To the reader: each result here is what a machine-learned model estimates the named functional would give, not a calculation or measurement. Some random noise has been added.

The estimated hybrid DFT (HSE06) number for the binding energy of the complex (neutral pair from neutral constituents, energy cost of separating the pair) of As on Se's site next to interstitial F in zinc-blende ZnSe (F-43m) is about 1.29 eV.
The table lists the estimated hybrid DFT (HSE06) stepwise interstitial binding energy for a vacant site bordered by two Mg in substitutional positions in diamond-cubic Ge (Fd-3m) with an interstitial boron atom attached (remark: all defects neutral) as about 2.95 eV.
System: Au(001) on ZrO2(210) (polar orthorhombic hafnia structure) with phosphorus at 6.0 atoms per nm² between them (remark: not checked against measurements); functional: estimated DFT (r2SCAN); impurity-modified work of separation: 0.9 J m⁻².
In the estimated r2SCAN+rVV10 description of Pt(001) on RuO2(100) (rutile structure) with a sheet density of 1.1e15 chlorine atoms per cm² where the two meet (remark: this method has passed no lab check, and failed one on pairs that react), the relaxed work of separation (impurity left on the energetically preferred surface) is 0.9 J m⁻².
The estimated r2SCAN+rVV10 result for the relaxed separation energy per unit area of Nb(110) in contact with Ta2C(0001) (anti-CdI2 structure) across an interface containing manganese at a coverage of 0.95 ML (remark: this method has passed no lab check, and failed one on pairs that react) is 5.1 J m⁻².
The bulk-to-interface transfer energy (dopant energy at the best interface site minus that in the semiconductor) obtained with estimated DFT (r2SCAN) for interstitial oxygen at the interface that Ge(110) forms with LaGe (remark: an idealized interface) is -3.7 eV.
In this work, the segregation energy per atom (most stable interface position minus a position inside the semiconductor) for palladium at an interstitial site at the interface of Si(111) with an overlayer of Ta2B (relaxed from COD 1511330) (remark: an idealized interface) at the estimated DFT (r2SCAN) level is about -1.9 eV.
We consider the Ti_i defect at the buried interface of PtZn (relaxed from COD 1522602)-covered Si(001) (remark: an idealized interface), for which the estimated DFT (r2SCAN) interfacial segregation energy is -1.7 eV.
System: a single gold interstitial at the junction of NiGe and SiGe(110) (remark: an idealized interface); functional: estimated DFT (r2SCAN); segregation energy (best interface site versus semiconductor bulk, negative values favour pile-up): -2.08 eV.
Estimated hybrid DFT (HSE06) predicts the pair binding energy (positive if bound) for neutral pair from neutral constituents for the Cl_O-Pt_i complex in alpha-Al2O3 to be 1.1 eV.
For the work of separation (relaxed, with the impurity staying on whichever surface gives the lower energy) for the Ag(111)/TaN-terminated Ta2N(11-21) (ε-Fe2N structure) boundary decorated with sulfur impurities at 1.2e15 cm⁻² (remark: not checked against measurements), the estimated DFT (r2SCAN) value is 0.3 J m⁻².
Within estimated DFT (r2SCAN), the interface segregation energy (lowest-energy interface site minus semiconductor bulk site) for a single molybdenum interstitial at the plane of contact between Hf5Ga3 (relaxed from COD 1523286) and Si(001) (remark: an idealized interface) comes to -3.6 eV.
Within the estimated hybrid DFT (HSE06) approximation, the interstitial detachment energy (cost of moving the added interstitial far from the cluster, all species neutral) for the Sn4V cluster in diamond-cubic Ge (Fd-3m) with a single silver interstitial attached takes the value 1.76 eV.
If estimated r2SCAN+rVV10 is used for the interface between Tl(0001) and MgF2(101) (rutile structure) containing chlorine at a dose of 1.4e15 cm^-2 (remark: this method failed a lab check: a work of adhesion's change between two substrates), the resulting relaxed film-substrate work of separation is 0.41 J m⁻².
Evaluating the total binding energy (fully separated minus clustered, neutral charge states throughout) for the vacancy-centred InSb3V cluster in diamond cubic Si (Fd-3m) with estimated hybrid DFT (HSE06) gives about 6.4 eV.
Density functional theory with estimated DFT (r2SCAN) puts the energy of segregation (dopant at the optimal interface site minus dopant in the semiconductor) for an extra lithium atom between lattice sites at the Ge(110) face beneath a layer of Os (remark: an idealized interface) at -1.1 eV.
The segregation energy for an extra boron atom between lattice sites at the buried interface of Mg-covered Si(110) (remark: an idealized interface), according to estimated DFT (r2SCAN), is -3.0 eV.
